Machine-learned estimates follow: all values approximate what the named method would give, and none is a calculation or measurement. Some random noise has been added.

Within the ML-predicted HSE06 approximation, the pair binding energy (neutral charge states, negative if unbound) for Na at an interstitial site captured by the Zr monovacancy in zircon, ZrSiO4 takes the value 7.7 eV.
The interfacial work of separation for Bi(0001) on Ti2N(101) (anti-rutile structure) with a sheet density of 2.6e14 H atoms per cm² where the two meet (remark: not checked against measurements), according to ML-predicted r2SCAN, is 1.1 J/m².
Within the ML-predicted r2SCAN approximation, the best-site segregation energy (interface minus semiconductor interior) for Te substituting for Si at the interface that Si(001) forms with Eu (bcc) (remark: an idealized interface) takes the value -5.7 eV.
In the case of an interstitial Fe atom at the interface of ZrRu on Ge(111) (remark: an idealized interface), the best-site segregation energy from ML-predicted r2SCAN is -3.2 eV.
Note on a pair of adjacent defects in germanium comprising Hf at an interstitial site and the Li_Ge substitutional defect: neutral-pair binding energy (positive when the pair is more stable than its separate neutral parts) with ML-predicted HSE06 is 2.4 eV.
With exchange and correlation described by ML-predicted r2SCAN, the solute segregation energy (energy with the dopant at its preferred interface site less that with it in the semiconductor) for interstitial Zn placed at the Nb3Ge-on-Si(111) interface (remark: an idealized interface) is about -2.2 eV.
Turning to Ta(110) deposited over Cl at an areal density of 3.9 nm^-2 on tetragonal zirconia-type ZrO2(001) (remark: not checked against measurements), the ML-predicted r2SCAN relaxed separation energy per unit area amounts to about 0.30 J/m2.
The value we adopt for the ML-predicted HSE06 overall binding energy of the dopant-decorated vacancy In3BeV in Si (remark: all defects neutral) is 6.7 eV.
The table lists the ML-predicted HSE06 association energy (energy released on pairing, with all species neutral) for Bi at a site normally held by Ge and Co substituting for Ge on neighbouring sites in Ge (Fd-3m) as 1.4 eV.
Note that the ML-predicted HSE06 pair dissociation energy (energy needed to split the neutral pair into isolated neutral defects) for the first-neighbour pair formed by a vacant O site and Ag at a site normally held by Sn in SnO2 (P42/mnm) is 3.5 eV.
With exchange and correlation described by ML-predicted HSE06, the pairwise binding energy for rutile GeO2 containing Bi substituting for O and the C-on-O substitution as nearest neighbours (remark: all defects neutral) is 2.81 eV.
Within ML-predicted r2SCAN, the best-site segregation energy for Al occupying one Si site at the interface that Si(001) forms with HfMo2 (remark: an idealized interface) comes to about -1.27 eV.
Property: impurity-modified work of separation; system: Ru(0001) on TiO2(110) (rutile structure) with 14.4 atoms of F per square nanometre between them (remark: this method failed a lab check: a work of adhesion's change between two substrates); ML-predicted r2SCAN+rVV10 value: 0.5 J/m².
Using ML-predicted HSE06, we find that the neutral-state binding energy for an extra Na atom between lattice sites immediately neighbouring a single Au interstitial in GaP (F-43m) is 1.3 eV.
The ML-predicted r2SCAN+rVV10 data give the interfacial work of separation for Ni(111) on IrO2(110) (rutile structure) with 0.27 ML of B between them (remark: this method has passed no lab check, and failed one on pairs that react) as 2.8 J/m2.
